Q: What does ML-HSE06 give for Ca₁₀Al₆Ge₉ (space group R3̄m, #166)?
A: The estimated E_gap is 0.00 eV.